Formula  Method  Remark  Work of interfacial separation [J/m2]
Pb(111) [Fm-3m] on BeO(0001)B [P63mc], coincidence cell 3  ML-r2SCAN+rVV10  this method failed a lab check  0.5
PbS(111) [Fm-3m] on Sb(0001) [R-3m]  ML-r2SCAN+rVV10  this method failed a lab check  0.3
NiGe(011) [Pnma] on LaCuOSe(101) [P4/nmm]  ML-r2SCAN+rVV10  this method failed a lab check  1.1
CdSe(111)A [F-43m] on Ba3V2O8(0001) [R-3m]  ML-r2SCAN+rVV10  this method failed a lab check  0.6
W(110) [Im-3m] on Sr2Ta2O7(010) [Cmcm]  ML-r2SCAN+rVV10  this method failed a lab check  1.2
PrOBr(001) [P4/nmm] on Zr2Si(001) [I4/mcm]  ML-r2SCAN+rVV10  this method failed a lab check  1.0
TiC(100) [Fm-3m] on BaMg2Bi2(0001) [P-3m1]  ML-r2SCAN+rVV10  this method failed a lab check  1.0
BaPbO3(001) [Imma] on CdGeAs2(110) [I-42d]  ML-r2SCAN+rVV10  this method failed a lab check  2.0
Si3N4(10-10) [P31c] on BaCu2Se2(001) [Pnma]  ML-r2SCAN+rVV10  this method failed a lab check  1.9
Fm-3m LaS(100) on Pnma NiSi(001)  ML-r2SCAN+rVV10  this method failed a lab check  1.9
NiAs(10-10) [P63/mmc] on LaPb3(100) [Pm-3m]  ML-r2SCAN+rVV10  this method failed a lab check  1.7
Fm-3m BaO(100) on I4/mmm MoSi2(001)  ML-r2SCAN+rVV10  this method failed a lab check  1.2
Na(111) [Im-3m] on SrAgP(0001) [P63/mmc]  ML-r2SCAN+rVV10  this method failed a lab check  0.8
ZnO(11-20) [P63mc] on ScAlO3(110) [Pnma]  ML-r2SCAN+rVV10  this method failed a lab check  1.7
BaO(100) [Fm-3m] on Ba2OTe(001) [P4/nmm]  ML-r2SCAN+rVV10  this method failed a lab check  0.4
BAs(110) [F-43m] on Ta3N5(110) [Cmcm]  ML-r2SCAN+rVV10  this method failed a lab check  1.4